A fitted model's guesses for possibly hypothetical materials (not first-principles results):

| crystal | space group | system | theory | remark | transition level ε(1+/0) measured down from the CBM [eV] |
|---|---|---|---|---|---|
| RbCu2VS4 | Ama2 | interstitial H | ML-r2SCAN with HSE06 band edges | further charges may be stable | 1.47 |
| CeO2 | Fm-3m | Fe on Ce's site | ML-r2SCAN with HSE06 band edges | further charges may be stable | 2.50 |
| SiSb4Se8 | F-43m | Te on Sb's site | ML-r2SCAN+rVV10 with HSE06 band edges | further charges may be stable | 0.23 |
| orthorhombic AgKTe | Pnma, no. 62 | iodine at the tellurium position (ITe) | ML-r2SCAN+rVV10 with HSE06 band edges | further charges may be stable | 0.09 |